Learned estimates of DFT results for real and hypothetical materials (not simulated directly).

Calculations on a (113)-oriented surface of Sr$_{4}$Se$_{3}$O (P4/mmm, #123) with ML-r2SCAN+rVV10 yield an ionization energy of 4.17 eV.

Calculations on the HfO$_{1.71}$N$_{0.19}$–InP interface with ML-r2SCAN with hybrid band edges (remark: a learned potential made the glass; this method failed a lab check) yield an electron barrier of 2.42 eV.

Calculations on HfZnSn2O7 (Pnma) with ML-DFT (r2SCAN) yield a hole mass of 2.71 m_e.

Calculations on non-crystalline Al$_{0.64}$Si$_{0.24}$Ca$_{0.12}$O$_{x}$N$_{y}$ (N/(N+O) = 0.18) with ML-r2SCAN with HSE06's shift (remark: a learned potential made the glass; this method failed a lab check) yield a predicted Tauc gap of 5.30 eV.

Calculations on Ba$_{4}$As$_{2}$O(001) [I4/mmm] on top of MgF$_{2}$(100) [P4$_{2}$/mnm] with ML-r2SCAN+rVV10 with HSE06 band edges yield a valence offset (film less substrate) of 6.67 eV.

Calculations on R-3 Pd20Te7(11-20) on C2/c Nb2O5(100) with ML-r2SCAN+rVV10 with HSE06 band edges (remark: this method failed a lab check) yield an electron barrier of 0.39 eV.

Calculations on P$_{\mathrm{Ga}}$ in ordered In$_{0.5}$Ga$_{0.5}$P (Pmc2$_{1}$, #26) with ML-r2SCAN with HSE06 band edges (remark: further charges may be stable) yield a transition level above valence band (+1/0) of 0.97 eV.

Calculations on Pm$_{\mathrm{La}}$ in La$_{2}$Ti$_{2}$O$_{5}$S$_{2}$ (I4/mmm, #139) with ML-r2SCAN with HSE06 band edges (remark: further charges may be stable; 4f levels left out) yield a transition level above valence band (+1/0) of 0.01 eV.

Calculations on amorphous Ir89Bi11 oxide with ML-r2SCAN+rVV10 (remark: a learned potential made the glass) yield a formation energy of -1.16 eV/atom.

With ML-DFT (r2SCAN), we obtain for a (010)-oriented surface of Ba$_{2}$InOsO$_{6}$ (Pc, #7) a surface energy of 1.22 J/m².

With ML-r2SCAN and HSE06, we obtain for NaLi$_{2}$TaO$_{4}$ (C2, #5) a static dielectric constant of 16.5.

With ML-HSE06+D3, we obtain for HgZnTeS (R3m, #160) a predicted band gap of 0.66 eV.

With ML-r2SCAN with HSE06 band edges, we obtain for Ta$_{2}$C on InGaAs$_{2}$(001) (remark: this method failed a lab check) an electron barrier of -0.15 eV.

With ML-r2SCAN+rVV10, we obtain for non-crystalline Ca$_{0.51}$Ta$_{0.49}$O$_{x}$N$_{y}$ (N/(N+O) = 0.17) (remark: a learned potential made the glass) a Young's modulus of 86 GPa.

Calculations on a (001)-oriented surface of Bi$_{2}$CdHfO$_{6}$ (P2$_{1}$, #4) with ML-r2SCAN+U yield a surface energy of 0.77 J/m².

Calculations on Ba$_{2}$AlIO$_{6}$ (Pc, #7) (temperature: 300) with ML-DFT (r2SCAN) yield a mean lattice thermal conductivity with one isotope of each element at 300 K by the Boltzmann equation in r2SCAN of 1.51 W/(m K).

Calculations on a (10-10)-oriented surface of Ti$_{3}$Mn$_{3}$GeSi$_{2}$ (P-62m, #189) with ML-DFT (r2SCAN) yield a work function of 3.89 eV.

Calculations on LiNb3PBr3I4 (P3m1) with ML-r2SCAN+rVV10 yield a predicted band gap of 0.80 eV.

With ML-r2SCAN+rVV10 with HSE06 band edges, we obtain for Fm-3m Xe(100) on R-3m SrZrN2(10-14) a valence offset (film less substrate) of -4.84 eV.

Calculations on InAs0.75P0.25/InP0.6875Sb0.3125 on InP(001) with ML-HSE06 + SOC (remark: this method failed a lab check) yield an electron barrier from the first layer into the second of 0.30 eV.

Calculations on two-layer AlSiTe$_{3}$ with ML-r2SCAN+rVV10 (remark: this method failed a lab check) yield a work of separation of 0.246 J/m².

With ML-r2SCAN with HSE06's shift, we obtain for non-crystalline Al$_{2}$O$_{3}$-K$_{2}$O-SiO$_{2}$-CaO (28.2 mol% CaO, 20.4 mol% Al$_{2}$O$_{3}$ and 20.4 mol% K$_{2}$O, balance SiO$_{2}$) (remark: a learned potential made the glass; this method failed a lab check) a predicted Tauc gap of 5.37 eV.

Calculations on a (010)-oriented surface of Mg(SeH)$_{2}$ (Fdd2, #43) with ML-DFT (r2SCAN) yield an ionization energy of 6.16 eV.

Calculations on I on Te's site in Al2Te5 (C2/m) with ML-DD-RSH-CAM (remark: further charges may be stable) yield a transition level above valence band (+1/0) of 1.27 eV.